These calculated values have been blurred a little, so none is exact

Task: estimate the approximate HSE06 result for H at an interstitial site complexed with C at the O position (H_i–C_O) in sapphire (Al2O3) (remark: C_O–H_i(+5) may not be converged; the host may rearrange around C_O–H_i(+5)).
Answer: (5+/3+) thermodynamic transition level above the valence band edge 1.15 eV

Task: estimate the approximate HSE06 result for a vacant Si site complexed with B at the C position (Vac_Si–B_C) in 4H-SiC (remark: B_C–v_Si(-1) can rearrange into a lower defect; B_C–v_Si can rearrange into a lower defect; v_Si can rearrange into a lower defect).
Answer: complex binding energy (positive if bound) for B_C^{1-} + Vac_Si^{0} → (B_C–Vac_Si)^{1-} 1.01 eV

Task: estimate the approximate HSE06 result for H at an interstitial site complexed with Li at the Zn position (H_i–Li_Zn) in zinc-blende ZnSe (space group F-43m, no. 216).
Answer: complex binding energy (positive if bound) for Li_Zn^{1-} + H_i^{1-} → (Li_Zn–H_i)^{2-} 0.08 eV

Q: What does approximate HSE06 give for a vacancy of Mo next to interstitial H in 2H-MoS2 (space group P63/mmc)?
A: The complex binding energy (positive if bound) for Vac_Mo^{2-} + H_i^{0} → (Vac_Mo–H_i)^{2-} is 2.1 eV.

Task: estimate the approximate HSE06 result for N at the O position complexed with F at the O position (N_O–F_O) in wurtzite ZnO.
Answer: complex binding energy (positive if bound) for F_O^{1+} + N_O^{1-} → (F_O–N_O)^{0} 0.35 eV

Task: estimate the approximate HSE06 result for Mg at the Si position complexed with C at the O position (Mg_Si–C_O) in quartz (SiO2) (space group P3_221, no. 154) (remark: C_O–Mg_Si(-3) may not be converged).
Answer: (2-/3-) thermodynamic transition level above the valence band edge 6.38 eV

Task: estimate the approximate HSE06 result for Mg at the Zn position complexed with Li at the Zn position (Mg_Zn–Li_Zn) in monoclinic InGaZnO4 (space group P2/m, no. 10) (an ordered alloy).
Answer: (1+/0) thermodynamic transition level above the valence band edge 0.4 eV

Q: What does approximate HSE06 give for interstitial O complexed with Zr at the Hf position (O_i–Zr_Hf) in monoclinic HfO2?
A: The complex binding energy (positive if bound) for Fermi level at the host's own trapped hole's level is -0.15 eV.

Q: What does approximate HSE06 give for a vacancy of O next to a vacancy of O in HfSiO4 (space group I41/amd)?
A: The complex binding energy (positive if bound) for Vac_O^{2+} + Vac_O^{2+} → (Vac_O–Vac_O)^{4+} is 0.7 eV.

Q: What does approximate HSE06 give for a Zn substitutional complexed with a Ga substitutional (Zn_Si–Ga_Si) in diamond cubic Si (space group Fd-3m, no. 227)?
A: The complex binding energy (positive if bound) for EF = Ev + Eg/2 is 1.09 eV.

Task: estimate the approximate HSE06 result for W at the Hf position complexed with Mg at the Hf position (W_Hf–Mg_Hf) in monoclinic HfZrO4 (space group Pc, no. 7) (an ordered alloy) (remark: the host may rearrange around Mg_Hf–W_Hf(+3); the host may rearrange around Mg_Hf(+1); a lower state of Mg_Hf(+1) may be missing).
Answer: complex binding energy (positive if bound) for Mg_Hf^{1+} + W_Hf^{2+} → (Mg_Hf–W_Hf)^{3+} 0.45 eV

Task: estimate the approximate HSE06 result for H at an interstitial site complexed with Si at the Ga position (H_i–Si_Ga) in CuAu-I ordered InGaAs2 (an ordered alloy) (remark: Si_Ga–H_i(+2) can rearrange into a lower defect).
Answer: complex binding energy (positive if bound) for Si_Ga^{1+} + H_i^{1+} → (Si_Ga–H_i)^{2+} -0.48 eV

Q: What does approximate r2SCAN give for migration of the C interstitial in orthorhombic Si2N2O (neutral) (remark: At the highest saddle the closed shell isn't the lowest electronic state)?
A: The migration barrier in all three dimensions is 3.57 eV.

Task: estimate the approximate HSE06 result for N at the O position complexed with Al at the Si position (N_O–Al_Si) in zircon-type ZrSiO4 (remark: Al_Si–N_O(+4) has rearranged away from the named sites).
Answer: (4+/3+) thermodynamic transition level above the valence band edge 1.41 eV

Task: estimate the approximate HSE06 result for a vacant O site complexed with F at the O position (Vac_O–F_O) in rutile GeO2 (space group P4_2/mnm, no. 136) (remark: at or just beyond a band edge in HSE06).
Answer: (0/1-) thermodynamic transition level above the valence band edge 3.92 eV

Task: estimate the approximate r2SCAN result for Si migration by the interstitial mechanism in ZnS (space group F-43m) (zinc-blende, charge 0) (remark: At the highest saddle the closed shell isn't the lowest electronic state).
Answer: migration barrier in all three dimensions 1.26 eV

Task: estimate the approximate HSE06 result for interstitial O complexed with interstitial O (O_i–O_i) in monoclinic ZrO2 (space group P2_1/c, no. 14).
Answer: (2-/4-) thermodynamic transition level above the valence band edge 2.94 eV

Q: What does approximate HSE06 give for an O substitutional complexed with an O substitutional (O_C–O_C) in cubic diamond (C)?
A: The complex binding energy (positive if bound) for O_C^{1-} + O_C^{1-} → (O_C–O_C)^{2-} is 4.39 eV.

Task: estimate the approximate HSE06 result for Li at an interstitial site complexed with S at the O position (Li_i–S_O) in beta-Ga2O3.
Answer: complex binding energy (positive if bound) for neutral defects -0.41 eV

Q: What does approximate HSE06 give for Mg on B's site next to Mg on B's site in BN (space group F-43m)?
A: The complex binding energy (positive if bound) for Mg_B^{1-} + Mg_B^{1-} → (Mg_B–Mg_B)^{2-} is -1.13 eV.

Task: estimate the approximate HSE06 result for Zn at the Y position (Zn_Y) in C-type Y2O3.
Answer: (0/1-) thermodynamic transition level below the conduction band edge 4.41 eV

Task: estimate the approximate HSE06 result for a vacancy of O next to interstitial H in rutile TiO2 (space group P42/mnm) (remark: sensitive to the host's soft mode; the atom fills the vacancy).
Answer: complex binding energy (positive if bound) for Vac_O^{1+} + H_i^{0} → (Vac_O–H_i)^{1+} 0.66 eV

Task: estimate the approximate HSE06 result for antisite Ga on the As sublattice complexed with C at the As position (Ga_As–C_As) in zinc-blende GaAs (space group F-43m, no. 216).
Answer: (1+/0) thermodynamic transition level above the valence band edge 0.53 eV

Q: What does approximate HSE06 give for Be on Al's site next to Sc on Al's site in wurtzite AlN (space group P63mc)?
A: The (0/1-) thermodynamic transition level above the valence band edge is 1.13 eV.